Within ML-r2SCAN+rVV10, glassy zirconium lanthanum hafnium oxide (La/(Zr+La+Hf) = 0.27, Hf/(Zr+La+Hf) = 0.09) (remark: a learned potential made the glass) is found to have a density of 6.06 g/cm³.
Within ML-r2SCANh, LaTaIn2B4N9 (P-1) (remark: without LO-TO splitting) is found to have a top optical phonon of 1468 cm⁻¹.
Within ML-HSE06, RaAs2O6 (C2) is found to have an estimated band gap of 4.92 eV.
Within ML-r2SCAN+rVV10, TlAuCl2 (R-3m) is found to have an energy of formation of -0.71 eV per atom.
VMnFe5Co (C2/m) was studied in ML-r2SCAN, where its plasma frequency equals 3.95 eV.
A neutral vacant Cu site in Ra2CuO3 (Immm) (Cu-rich) was studied in ML-r2SCAN, where its defect formation energy equals 1.45 eV.
Pm-3m MgAu(110) on Fm-3m SrS(100) was studied in ML-r2SCAN+rVV10 with HSE06 band edges (remark: this method failed a lab check), where its electron barrier equals 0.90 eV.
Rb4ThMo4O16 (P-4) was studied in ML-r2SCAN, where its shear modulus equals 14.6 GPa.
BaNi2As2 (C2/c) was studied in ML-r2SCAN, where its shear modulus equals 27.1 GPa.
Bi5Te6 (P-3m1) was studied in ML-r2SCAN+rVV10, where its bulk modulus equals 33.0 GPa.
Ge and Fe on each other's sites in Fe5Ge3 (I4/mcm) (charge: 0) was studied in ML-r2SCAN, where its energy to exchange two nearby atoms equals 1.41 eV.
N on C's site in C7H18N2 (P4/mbm) was studied in ML-HSE06 (remark: further charges may be stable), where its transition level above valence band (0/-1) equals 2.79 eV.
A neutral vacant S site in Zn4CdSO4 (I-4m2) (S-rich) was studied in ML-r2SCAN+rVV10, where its defect formation energy equals 2.84 eV.
a film of tetragonal MnIr(112) on cubic LaMg2(111), lattice match 2 was studied in ML-r2SCAN+rVV10 (remark: this method failed a lab check), where its work of separation equals 3.50 J/m².
VRh2Pd (P4/mmm) was studied in ML-r2SCAN, where its estimated band gap equals 0.00 eV.
Hf5FeRe2N4 (P-62m) was studied in ML-r2SCAN, quasi-harmonic to first order, where its mean linear thermal expansion at 300 K by r2SCAN equals 6.2 10⁻⁶/K.